Surrogate-model predictions

estimated r2SCAN+rVV10 run on Ti5Se4(110) grown on HfB2(0001) finished: work of separation = 2.5 J m⁻²
estimated r2SCAN+rVV10 run on SrAg5(0001) grown on CuAu3(111) finished: work of separation = 2.3 J m⁻²
estimated r2SCAN+rVV10 run on Sr(001) coating on TiAl-terminated Ti3AlC(111) (remark: this method has passed no lab check, and failed one on pairs that react) finished: work of separation = 1.7 J m⁻²
estimated r2SCAN+rVV10 run on Fd-3m ZrMo2(110) on Im-3m Ir3Ge7(110) finished: work of separation = 4 J m⁻²
estimated r2SCAN+rVV10 run on Nb(110) coating on KTaO3(110) (remark: this method failed a lab check: a work of adhesion's change between two substrates) finished: work of separation = 1.8 J m⁻²
estimated r2SCAN+rVV10 run on K2Pt(110) grown on orthorhombic BiVO4(010) finished: work of separation = 0.8 J m⁻²
estimated r2SCAN+rVV10 run on MoSi2(110) grown on SrTiO3(100) (remark: this method failed a lab check: work of separation) finished: work of separation = 1.4 J m⁻²
estimated r2SCAN+rVV10 run on MgPd(100) grown on Cu3NbS4(100) (remark: this method failed a lab check: work of separation) finished: work of separation = 1.3 J m⁻²
estimated r2SCAN+rVV10 run on Fm-3m Au(111) on Fm-3m Cs2TeCl6(111) (remark: this method failed a lab check: work of separation) finished: work of separation = 0.4 J m⁻²
estimated r2SCAN+rVV10 run on tetragonal MoO2(100) grown on RuAl(111) finished: work of separation = 2.5 J m⁻²
estimated r2SCAN+rVV10 run on NiAl(110) grown on CoAl(100) finished: work of separation = 4.8 J m⁻²
estimated r2SCAN+rVV10 run on Mg(0001) coating on ZrSi2(001) (remark: this method has passed no lab check, and failed one on pairs that react) finished: work of separation = 1.9 J m⁻²
estimated r2SCAN+rVV10 run on CdTe(110) grown on Bi2S3(100) finished: work of separation = 0.2 J m⁻²
estimated r2SCAN+rVV10 run on V3B4(112) grown on PaN(100) finished: work of separation = 2.5 J m⁻²
estimated r2SCAN+rVV10 run on Fm-3m PtIn2(110) on Fm-3m KBr(110) (remark: this method failed a lab check: work of separation) finished: work of separation = 0.4 J m⁻²
estimated r2SCAN+rVV10 run on Pt(001) coating on MoN(0001) (remark: this method has passed no lab check, and failed one on pairs that react) finished: work of separation = 3.2 J m⁻²
estimated r2SCAN+rVV10 run on YCu5(10-10) grown on MgCN2(01-12) (remark: this method failed a lab check: work of separation) finished: work of separation = 1.1 J m⁻²
estimated r2SCAN+rVV10 run on Zr3Te(101) grown on LaZn5(10-10) finished: work of separation = 2.3 J m⁻²
estimated r2SCAN+rVV10 run on Pm-3m FeRh(110) on Imma NiFe2O4(100) [spinel (110)] (remark: this method failed a lab check: work of separation) finished: work of separation = 2 J m⁻²
estimated r2SCAN+rVV10 run on ZrTe(10-10) grown on Ag2F(10-10) finished: work of separation = 0.7 J m⁻²
estimated r2SCAN+rVV10 run on Pm-3n W(100) on P213 PdGa(100) finished: work of separation = 4.2 J m⁻²
estimated r2SCAN+rVV10 run on La(111) on ZrSi2(001) (C49 structure) (remark: this method has passed no lab check, and failed one on pairs that react) finished: work of separation = 2.5 J m⁻²
estimated r2SCAN+rVV10 run on Pd(111) grown on AuSn4(010) finished: work of separation = 2.9 J m⁻²
estimated r2SCAN+rVV10 run on SnF3(100) grown on TiPtGe(100) finished: work of separation = 1.1 J m⁻²
estimated r2SCAN+rVV10 run on MoB2(10-14) grown on ScAlO3(100) (remark: this method failed a lab check: work of separation) finished: work of separation = 1.6 J m⁻²
estimated r2SCAN+rVV10 run on Co2B(101) grown on Mg2Sn(111) (remark: this method failed a lab check: work of separation) finished: work of separation = 1.8 J m⁻²
estimated r2SCAN+rVV10 run on I4/m Zr5Te4(110) on F-43m ZnSe(110) (remark: this method failed a lab check: work of separation) finished: work of separation = 0.5 J m⁻²
estimated r2SCAN+rVV10 run on Ag(001) on AlN(11−20) (wurtzite structure) (remark: this method failed its lab check) finished: work of separation = 1.2 J m⁻²
estimated r2SCAN+rVV10 run on TiAl3(001) grown on HgCdO2(11-1) (remark: this method failed a lab check: work of separation) finished: work of separation = 3.4 J m⁻²
estimated r2SCAN+rVV10 run on Pt3Ge2(001) grown on LiZn(111) finished: work of separation = 2 J m⁻²
estimated r2SCAN+rVV10 run on Pm-3n W(100) on P41212 SiO2(100) (remark: this method failed a lab check: work of separation) finished: work of separation = 2.8 J m⁻²
estimated r2SCAN+rVV10 run on Nb3B4(001) grown on ScAlN2(110) [wurtzite (10-10)] (remark: this method failed a lab check: work of separation) finished: work of separation = 2.6 J m⁻²